# Values estimated by a neural network for known or invented materials (not simulated directly)

Within ML-r²SCAN, the (001) surface of Ca4CdO5 [I4/m] is found to have an ionization energy of 4.35 eV.
The (111) surface of Ba2Si [Fm-3m] was studied in ML-r2SCAN+rVV10, where its ionization energy equals 1.97 eV.
Within ML-r2SCAN+U, Ge$_{16}$O$_{48}$TeW$_{7}$ (01-12) [No. 164] is found to have an ionization energy of 6.03 eV.
The (11-3) surface of gadolinium pyrosilicate (Gd$_{2}$Si$_{2}$O$_{7}$) [No. 14] was studied in ML-r²SCAN, where its ionization energy equals 6.81 eV.
The (130) surface of indium sulfide (In$_{2}$S$_{3}$) [No. 71] was studied in ML-r2SCAN+rVV10, where its ionization energy equals 6.35 eV.
AlCa$_{3}$N$_{5}$SrZr (010) [No. 2] was studied in ML-r²SCAN, where its ionization energy equals 2.56 eV.
Within ML-r²SCAN, the (01-12) surface of KLu2F7 [R-3m] is found to have an ionization energy of 8.37 eV.
Within ML-r²SCAN, the (001) surface of Mg2BN2Cl [C2/c] is found to have an ionization energy of 5.84 eV.